Surrogate-model predictions for real and hypothetical materials

At the ML-r2SCAN+U level, a neutral Ca-site vacancy in double perovskite CoCa$_{2}$TeO$_{6}$ (μ_Ca at the Ca-rich limit) shows a variation of the total magnetic moment of 1.39 μB.
According to ML-r²SCAN, CuVTi$_{2}$ [P4/mmm, #123] (remark: probably metallic, and in good metals electrons carry most of the heat) has a lower limit of lattice thermal conductivity of 1.02 W/(m·K).
According to ML-r2SCAN with HSE06 band edges, N on O's site in BiMgVO5 [P21/c] (in the growth that favours it most) (remark: further charges may be stable) has an E$_{form}$ at the VBM (q = +2) of 1.29 eV.
At the ML-HSE06 level, Hg$_{2}$SiF$_{6}$ [P-1, #2] shows an estimated E$_{g}$^dir of 4.34 eV.
At the ML-r²SCAN level, Co$_{4}$F$_{4}$In [I4/mmm, #139] shows an imaginary part of the dielectric constant due to interband transitions at 1.5 eV of 8.2.
According to ML-r2SCAN+rVV10, Pt$_{3}$Sn (111) deposited on Ni$_{2}$Si (210) (Co2Si type) has an interfacial distance of 1.84 Å.
At the ML-r2SCAN+rVV10 level, Zr$_{3}$Se$_{7}$ [C2/m, #12] (at 300 kelvin) shows a phonon frequency below which 50% of the heat is carried of 33.9 cm^-1.
At the ML-DD-r2SCANH with spin-orbit coupling level, Sr$_{5}$Sb$_{2}$O$_{2}$ [P-1, #2] shows a smallest vertical gap relative to the band gap E$_{g}$, both from DD-r2SCANH of 0.018 eV.
At the ML-r2SCAN+rVV10 level, C$_{13}$H$_{8}$Ag$_{2}$N$_{3}$O$_{4}$ [Cc, #9] shows a second-order elastic constant C$_{33}$ of 45 GPa.
According to ML-r2SCAN+U, Sr2CoF6 [Cmce] has a lattice vibrational free energy at 298 K of 4 meV atom⁻¹.
At the ML-r2SCAN+rVV10 level, glassy S-Sb-Zn-La (27 at.% Sb, 21 at.% Zn and 20 at.% La, balance S) (remark: a learned potential made the glass) shows a mean coordination number (MCN) of 4.9.
According to ML-r²SCAN, WV$_{8}$Pt$_{3}$ [P3m1, #156] has a reflectance at 450 nm of 60.9 %.